orthorhombic Eu3Hg5PbF18 (europium mercury lead fluoride) (#33)
functional: ML-r2SCAN, quasi-harmonic to first order
mean linear thermal expansion at 300 K by r2SCAN: 19.1 10⁻⁶/K

tetragonal intermetallic Mg4Sn (#87)
functional: ML-r2SCAN, quasi-harmonic to first order
mean linear thermal expansion at 300 K by r2SCAN: 21.9 10⁻⁶/K

HgIn2GeAs4 (I-42m)
functional: ML-r2SCAN+rVV10, quasi-harmonic to first order
mean linear thermal expansion at 300 K by r2SCAN: 5.6 10⁻⁶/K

Na3Li2PuO6 (C2/m)
functional: ML-r2SCAN+U
mean linear thermal expansion at 300 K: 25.1 ppm/K

monoclinic Zr3AlP (zirconium aluminum phosphide) (#15)
functional: ML-r²SCAN
mean linear thermal expansion at 300 K: 7.5 ppm/K

cubic intermetallic InCo21Cu35Ag8 (#229)
functional: ML-r2SCAN, quasi-harmonic to first order
mean linear thermal expansion at 300 K by r2SCAN: 14.6 10⁻⁶/K

cubic Laves phase SrRh2
functional: ML-r²SCAN
mean linear thermal expansion at 300 K: 12.7 ppm/K

orthorhombic barium dititanate (#63)
functional: ML-r2SCAN, quasi-harmonic to first order
mean linear thermal expansion at 300 K by r2SCAN: 9.9 10⁻⁶/K

cubic manganese ferrite (#227)
functional: ML-r2SCAN+U
mean linear thermal expansion at 300 K: 6.7 ppm/K

monoclinic Dy4AlSbS5O5 (#13)
functional: ML-r2SCAN, quasi-harmonic to first order
mean linear thermal expansion at 300 K by r2SCAN: 10.5 10⁻⁶/K

monoclinic Ca6Pd2Si (calcium palladium silicide) (#8)
functional: ML-r2SCAN, quasi-harmonic to first order
mean linear thermal expansion at 300 K by r2SCAN: 16.5 10⁻⁶/K

orthorhombic Ta3PbC (tantalum lead carbide) (#63)
functional: ML-r²SCAN
mean linear thermal expansion at 300 K: 7.1 ppm/K

hexagonal intermetallic GdPdIn (#189)
functional: ML-r²SCAN
mean linear thermal expansion at 300 K: 13.2 ppm/K

orthorhombic ZrTi3Cu2O10 (zirconium titanium copper oxide) (#36)
functional: ML-r2SCAN, quasi-harmonic to first order
mean linear thermal expansion at 300 K by r2SCAN: 7.1 10⁻⁶/K

Fe2AlGe (Pm-3m)
functional: ML-r2SCAN, quasi-harmonic to first order
mean linear thermal expansion at 300 K by r2SCAN: 14.9 10⁻⁶/K

monoclinic intermetallic Sm3Mn2Tl6Ru2 (#8)
functional: ML-r2SCAN, quasi-harmonic to first order
mean linear thermal expansion at 300 K by r2SCAN: 16.5 10⁻⁶/K